Estimated by a model fitted to DFT

| crystal | theory | remark | result |
|---|---|---|---|
| Sc$_3$InN(110) grown on Ru$_5$Si$_3$(110) | ML-predicted r2SCAN+rVV10 | - | ideal work of separation (W$_{sep}$) 3.27 J/m^2 |
| InAs(100) grown on TbNiSb(110) | ML-predicted r2SCAN+rVV10 | - | ideal work of separation (W$_{sep}$) 1.47 J/m^2 |
| Hf(10-10) grown on ScSi(010) | ML-predicted r2SCAN+rVV10 | - | ideal work of separation (W$_{sep}$) 2.6 J/m^2 |
| Ta(110) grown on BaSrTi$_2$O$_6$(100) [perovskite (110)] | ML-predicted r2SCAN+rVV10 | this method failed a lab check: work of separation | ideal work of separation (W$_{sep}$) 2.24 J/m^2 |
| K$_2$Se(111) grown on InPS$_4$(100) | ML-predicted r2SCAN+rVV10 | - | ideal work of separation (W$_{sep}$) 0.28 J/m^2 |
| Pmmn Ag3Sn(001) on Fm-3m Co(110) | ML-predicted r2SCAN+rVV10 | - | ideal work of separation (W$_{sep}$) 2.7 J/m^2 |
| diamond-structured C(110)/Hf(0001) interface | ML-predicted r2SCAN+rVV10 | this method failed its lab check | separation work 5.8 J/m^2 |
| Fm-3m ZrB12(110) on Pnma Ca2Ge(011) | ML-predicted r2SCAN+rVV10 | this method failed a lab check: work of separation | ideal work of separation (W$_{sep}$) 2.85 J/m^2 |
| LiGa(111) grown on WSe$_2$(0001) | ML-predicted r2SCAN+rVV10 | this method failed a lab check: work of separation | ideal work of separation (W$_{sep}$) 0.46 J/m^2 |
| Dy(10-10) grown on LiGa(111) | ML-predicted r2SCAN+rVV10 | - | ideal work of separation (W$_{sep}$) 1.71 J/m^2 |
| Fm-3m ThP(100) on C2/m Al2O3(100) | ML-predicted r2SCAN+rVV10 | this method failed a lab check: work of separation | ideal work of separation (W$_{sep}$) 0.57 J/m^2 |
| CrB(021) grown on TaO$_2$(100) | ML-predicted r2SCAN+rVV10 | - | ideal work of separation (W$_{sep}$) 3.02 J/m^2 |